Rough figures, taken from calculations and perturbed at random.

The approximate hybrid DFT (HSE06) prediction for the Em along [0 0 1] of Sb interstitial migration in orthorhombic Si₂N₂O (1+ charge state) is 1.01 eV.
Modelling Cu (interstitial) at the boundary between the Si₀.₇₅Ge₀.₂₅ layer and the underlying Si(001) (areal density 0.84 × 10¹⁴ cm⁻²) (remark: the alloy is an ordered stand-in) with approximate DFT (r2SCAN), one finds that the impurity segregation energy (interface minus bulk Si₀.₇₅Ge₀.₂₅) is about -0.02 eV.
The approximate hybrid DFT (HSE06) result for the (+2/+1) thermodynamic transition level above the valence band edge of a pair made of a substitutional S dopant and a substitutional O dopant in cubic diamond (C) is 1.25 eV.
As for Ga substituting for Si in atomic plane 4 of the interface between amorphous Ti₀.₅₀(Si,Ge)0.50 and Si₀.₅Ge₀.₅ (site 1, coordinated by 2 Ge and 2 Si, sample 17), the segregation energy relative to the bulk with approximate r2SCAN (VASP, relaxed) comes out at about -0.2 eV.
For the E_rel (Ge site, Si₀.₅Ge₀.₅ atomic layer 2, main interface site = 0) for Te in place of Ge or Si at the interface of Si0.5Ge0.5 on Si(110) (1.19×10¹⁴ per cm²) (remark: the alloy is an ordered stand-in), the approximate hybrid DFT (HSE06) value is about 0.00 eV.
The approximate r2SCAN (Ansatz, on VASP's structure) number for the segregation energy relative to the bulk of substitutional S on Ge site 3 (4 Ti and 3 Si neighbors) in the amorphous Ti₀.₅₀(Si,Ge)0.50 contact film on Si₀.₅Ge₀.₅ (wide sample 3) is about -2.2 eV.
